A fitted model's guesses for known or invented materials (not first-principles results).

At the ML-r2SCAN on a learned potential's paths level, interstitial O (O_i) diffusion in bismuth orthotantalate (I41/amd) (path: the easiest) shows a migration barrier of 1.32 eV.

According to ML-HSE06 on a learned potential's paths, migration of the Ag vacancy in Ag6B6Te9SeO2 (C2) (ion charge: 1, path: the easiest) has a migration barrier of 0.28 eV.

At the ML-HSE06 on a learned potential's paths level, migration of the Y vacancy in Y5V2O12 (C2) (ion charge: 3, path: the easiest) shows a migration barrier of 2.51 eV.

According to ML-r2SCAN on a learned potential's paths, Ta migration by the vacancy mechanism in Ta5Si3Ge2N15 (R3m) (charge: 3, path: the easiest) has a migration barrier of 3.15 eV.

At the ML-r2SCAN on a learned potential's paths level, C migration by the vacancy mechanism in Y9Nb3Co4C4 (Imma) (path: the easiest) shows a migration barrier of 2.63 eV.

At the ML-HSE06 on a learned potential's paths level, migration of the O vacancy in Y2O(CN2)2 (C2/c) (ion charge: -2, path: the easiest) shows a migration barrier of 1.51 eV.

According to ML-HSE06 on a learned potential's paths, migration of the O vacancy in La2ScInO6 (P21/c) (ion charge: -2, path: the easiest) has a migration barrier of 0.55 eV.

At the ML-r2SCAN on a learned potential's paths level, Mg migration by the interstitial mechanism in Mg2OsH6 (Fm-3m) (charge: 2, path: the easiest) shows a migration barrier of 0.83 eV.

At the ML-r2SCAN on a learned potential's paths level, N migration by the vacancy mechanism in ReN (P-6m2) (path: the easiest) shows a migration barrier of 2.15 eV.

At the ML-HSE06 on a learned potential's paths level, migration of the Cu vacancy in copper aluminum sulfide (I-42d) (ion charge: 1, path: the easiest) shows a migration barrier of 0.86 eV.

At the ML-r2SCAN+rVV10 on a learned potential's paths level, migration of the Zr vacancy in Hf2ZrGeO8 (I-42m) (ion charge: 2, path: the easiest) shows a migration barrier of 3.07 eV.

According to ML-r2SCAN on a learned potential's paths, Mn migration by the vacancy mechanism in Mn5Si3 (I4/mcm) (path: the easiest) has a migration barrier of 1.12 eV.